# Values estimated by a neural network for real and hypothetical materials (not calculations)

1. orthorhombic intermetallic TiNb2Rh3 (space group #65): ML-DFT-r2SCAN plasma frequency 4.96 eV
2. Sr4Ca3ZrSi2Pt4 (space group P4/nmm): ML-DFT-r2SCAN plasma frequency 2.02 eV
3. orthorhombic copper indium phosphide Cu6InP3 (space group #44): ML-r2SCAN+rVV10 plasma frequency 3.27 eV
4. cubic intermetallic In28CuAg4Sn35 (space group #216): ML-DFT-r2SCAN plasma frequency 2.62 eV
5. orthorhombic intermetallic Y3Al2Zn31Pd18 (space group #71): ML-DFT-r2SCAN plasma frequency 4.06 eV
6. Zr2BeB3 (space group P6/mmm): ML-DFT-r2SCAN plasma frequency 4.77 eV
7. La4Co2Cu (space group Cmcm): ML-DFT-r2SCAN plasma frequency 2.37 eV
8. Pt6ZnBi (space group P4/mmm): ML-DFT-r2SCAN plasma frequency 2.83 eV
9. cubic copper nickel cobalt selenide CuNiCo4Se8 (space group #216): ML-DFT-r2SCAN plasma frequency 2.12 eV
10. hexagonal ordered Co7Si3.5Ge0.5Ni (space group #189): ML-DFT-r2SCAN plasma frequency 2.22 eV
11. SrPdPtSi2 (space group I-4m2): ML-DFT-r2SCAN plasma frequency 5.31 eV
12. cubic intermetallic Ni2Pd (space group #227): ML-DFT-r2SCAN plasma frequency 5.60 eV